Estimates for ideal, clean interfaces

P4/mmm BaNb7O9(001) on Fm-3m PbS(100) by ML-predicted r²SCAN+rVV10 (remark: this method failed a lab check: work of separation) -> work of separation 1.24 J/m²
CoB(110)/ZnAl$_2$O$_4$(100) interface by ML-predicted r²SCAN+rVV10 (remark: this method failed a lab check: work of separation) -> work of separation 2.88 J/m²
Co$_2$MnSn(111)/Ru(10$\bar{1}$1) interface by ML-predicted r²SCAN+rVV10 -> work of separation 5.05 J/m²
Ti$_2$O(0001)/YAlO$_3$(110) interface by ML-predicted r²SCAN+rVV10 (remark: this method failed a lab check: work of separation) -> work of separation 2.79 J/m²
Cmcm NbB(001) on Pnma Mg2SiO4(100) by ML-predicted r²SCAN+rVV10 (remark: this method failed a lab check: work of separation) -> work of separation 1.55 J/m²
Mg(0001)/InAs(100) interface by ML-predicted r²SCAN+rVV10 (remark: this method failed a lab check: work of separation) -> work of separation 1.4 J/m²
FeAl$_3$Si$_2$(100)/AlSb(100) interface by ML-predicted r²SCAN+rVV10 (remark: this method failed a lab check: work of separation) -> work of separation 1.41 J/m²
Pm-3m TmAu(100) on Fm-3m Ca(111) by ML-predicted r²SCAN+rVV10 -> work of separation 2.19 J/m²
HfS$_3$(001)/TiNiSn(110) interface by ML-predicted r²SCAN+rVV10 -> work of separation 1.49 J/m²
Fm-3m Co2MnGa(100) on Cmcm Ta3N5(001) by ML-predicted r²SCAN+rVV10 (remark: this method failed a lab check: work of separation) -> work of separation 2.85 J/m²
Cmc21 Cs2S3(110) on R-3m NaTmS2(0001) by ML-predicted r²SCAN+rVV10 -> work of separation 0.53 J/m²
Ru$_7$B$_3$(0001)/Xe(111) interface by ML-predicted r²SCAN+rVV10 (remark: this method failed a lab check: work of separation) -> work of separation 0.4 J/m²
ThS$_2$(011)/Si$_2$CN$_4$(100) interface by ML-predicted r²SCAN+rVV10 -> work of separation 0.98 J/m²
ZnFe$_2$O$_4$(111)/InGaO$_3$(0001) interface by ML-predicted r²SCAN+rVV10 -> work of separation 1.82 J/m²
Tm(0001)/VB(001) interface by ML-predicted r²SCAN+rVV10 -> work of separation 3.91 J/m²
TiSi(001)/CaAgAs(10$\bar{1}$0) interface by ML-predicted r²SCAN+rVV10 (remark: this method failed a lab check: work of separation) -> work of separation 1.85 J/m²
C2/m Ta2Te3(20-1) on Im-3m K(100) by ML-predicted r²SCAN+rVV10 -> work of separation 0.84 J/m²
Ti$_2$InN(10$\bar{1}$0)/BaZnOS(110) interface by ML-predicted r²SCAN+rVV10 (remark: this method failed a lab check: work of separation) -> work of separation 1.7 J/m²
Ta$_2$C(0001)/Nb$_3$Te(110) interface by ML-predicted r²SCAN+rVV10 -> work of separation 4.68 J/m²
YGe$_3$(010)/Sr$_2$Nb$_5$O$_9$(001) interface by ML-predicted r²SCAN+rVV10 -> work of separation 1.78 J/m²
ZrN(100)/Ni(111) interface by ML-predicted r²SCAN+rVV10 -> work of separation 3.02 J/m²
Nb$_5$Si$_3$(110)/Hf$_3$Ge$_2$(100) interface by ML-predicted r²SCAN+rVV10 -> work of separation 4.07 J/m²
NbAs(101)/Ba$_3$Nb$_2$O$_8$(0001) interface by ML-predicted r²SCAN+rVV10 (remark: this method failed a lab check: work of separation) -> work of separation 0.35 J/m²
BaNb$_7$O$_9$(001)/ZnAl$_2$Te$_4$(100) interface by ML-predicted r²SCAN+rVV10 (remark: this method failed a lab check: work of separation) -> work of separation 0.59 J/m²
ZnTiO$_3$(10$\bar{1}$4) with a CoAl(110) overlayer by ML-predicted r²SCAN+rVV10 (remark: this method failed a lab check: a work of adhesion's change between two substrates) -> work of separation 1.82 J/m²
Au(111)/BaF$_2$(111) interface by ML-predicted r²SCAN+rVV10 (remark: this method failed a lab check: work of separation) -> work of separation 0.47 J/m²
ZrN(110) with a La(001) overlayer by ML-predicted r²SCAN+rVV10 (remark: this method has passed no lab check, and failed one on pairs that react) -> work of separation 2.85 J/m²
MgPd(111)/LiGa(111) interface by ML-predicted r²SCAN+rVV10 -> work of separation 2.46 J/m²
I41/amd MoB(001) on Pnma TiSi(210) by ML-predicted r²SCAN+rVV10 -> work of separation 3.63 J/m²
Ag(001) on B-ended MgB2(0001) (aluminium diboride structure) by ML-predicted r²SCAN+rVV10 (remark: this method has passed no lab check, and failed one on pairs that react) -> work of separation 2.73 J/m²
Mg-ended MgB$_2$(0001) with an Au(001) overlayer by ML-predicted r²SCAN+rVV10 (remark: this method has passed no lab check, and failed one on pairs that react) -> work of separation 3.12 J/m²
WC(10$\bar{1}$0)/ErMg(110) interface by ML-predicted r²SCAN+rVV10 -> work of separation 3.82 J/m²